Neural-network predictions for possibly hypothetical materials (not simulated directly)

At the ML-r²SCAN level, Ca6Mg5Al [Cmmm] shows a minimum unscreened ħω_p over polarizations of 4.16 eV.

At the ML-r²SCAN level, Sn2Ti5C3 [No. 166] shows a minimum unscreened ħω_p over polarizations of 2.46 eV.

According to ML-r²SCAN, Cu2MgBa2 [No. 71] has a minimum unscreened ħω_p over polarizations of 2.78 eV.

According to ML-r²SCAN, Zn2Ir2BaB [No. 123] has a minimum unscreened ħω_p over polarizations of 3.49 eV.

At the ML-r²SCAN level, RhCo10Fe4Ti [No. 55] shows a minimum unscreened ħω_p over polarizations of 4.04 eV.

According to ML-r²SCAN, Al9CuGa2 [No. 127] has a minimum unscreened ħω_p over polarizations of 8.93 eV.

According to ML-r²SCAN, MgZnZr4C2 [No. 187] has a minimum unscreened ħω_p over polarizations of 1.52 eV.

According to ML-r²SCAN, La4MgZn9Ni4 [Pmmm] has a minimum unscreened ħω_p over polarizations of 2.40 eV.

At the ML-r²SCAN level, GaAg5Li2 [No. 88] shows a minimum unscreened ħω_p over polarizations of 6.14 eV.

According to ML-r²SCAN, TiCu2In2 [I4/mmm] has a minimum unscreened ħω_p over polarizations of 2.80 eV.

At the ML-r²SCAN level, GdPd2Al3 [P6/mmm] shows a minimum unscreened ħω_p over polarizations of 4.77 eV.

At the ML-r2SCAN+rVV10 level, InSr3Se [No. 194] shows a minimum unscreened ħω_p over polarizations of 1.24 eV.

At the ML-r²SCAN level, Sr16In21Ga7Pd31 [P-6] shows a minimum unscreened ħω_p over polarizations of 2.14 eV.

At the ML-r²SCAN level, IrNiCoV [No. 38] shows a minimum unscreened ħω_p over polarizations of 2.93 eV.

At the ML-r²SCAN level, Al2RuCo [No. 123] shows a minimum unscreened ħω_p over polarizations of 4.51 eV.

According to ML-r²SCAN, Ca2Y6ScIn3C3 [Pm] has a minimum unscreened ħω_p over polarizations of 0.97 eV.

At the ML-r²SCAN level, Ir3Ag3Sc2 [No. 166] shows a minimum unscreened ħω_p over polarizations of 3.33 eV.

According to ML-r²SCAN, SeLa6In5 [Immm] has a minimum unscreened ħω_p over polarizations of 2.23 eV.

According to ML-r²SCAN, CrRu2Rh2 [Cmcm] has a minimum unscreened ħω_p over polarizations of 3.41 eV.

According to ML-r2SCAN+rVV10, Ba20AlAs6RuN4 [P4/mmm] has a minimum unscreened ħω_p over polarizations of 0.68 eV.

According to ML-r²SCAN, Pd2Zn8VLa6Ca4 [No. 166] has a minimum unscreened ħω_p over polarizations of 1.74 eV.

At the ML-r²SCAN level, Mg6AgLa [No. 123] shows a minimum unscreened ħω_p over polarizations of 3.63 eV.

At the ML-r2SCAN+rVV10 level, SiAgAuSe4S [No. 119] shows a minimum unscreened ħω_p over polarizations of 0.74 eV.

At the ML-r²SCAN level, YPt2Si7 [I4/mmm] shows a minimum unscreened ħω_p over polarizations of 3.38 eV.

At the ML-r²SCAN level, AlCu2 [No. 139] shows a minimum unscreened ħω_p over polarizations of 7.80 eV.

According to ML-r²SCAN, Fe5ZnNa4As3 [No. 166] has a minimum unscreened ħω_p over polarizations of 0.43 eV.

According to ML-r²SCAN, Mg4La4Si11 [No. 70] has a minimum unscreened ħω_p over polarizations of 2.03 eV.

At the ML-r²SCAN level, PtLa2Pd3 [No. 65] shows a minimum unscreened ħω_p over polarizations of 3.03 eV.

At the ML-r²SCAN level, SnCu2Te [No. 187] shows a minimum unscreened ħω_p over polarizations of 5.32 eV.

According to ML-r2SCAN+rVV10, Bi3Pd4Sr2Sb [No. 115] has a minimum unscreened ħω_p over polarizations of 2.33 eV.

At the ML-r²SCAN level, Nb4SiC2P [No. 167] shows a minimum unscreened ħω_p over polarizations of 3.99 eV.

According to ML-r²SCAN, InPd3Mg2 [No. 164] has a minimum unscreened ħω_p over polarizations of 6.99 eV.